Surrogate-model predictions

Formula; Theory; Remark; Work of separation [J m⁻²]
tetragonal TiGa3 (112)/monoclinic tantalum triselenide (001) junction; ML-predicted r²SCAN+rVV10; -; 1.02
fcc palladium (100)/tetragonal Ba2ZnN2 (001) junction; ML-predicted r²SCAN+rVV10; this method failed a lab check: work of separation; 1.55
orthorhombic Ba3P4 (110)/tetragonal silver aluminum selenide (101) junction; ML-predicted r²SCAN+rVV10; -; 0.87
tetragonal Zr3Si (100)/tetragonal barium titanate (100) junction; ML-predicted r²SCAN+rVV10; this method failed a lab check: work of separation; 2.97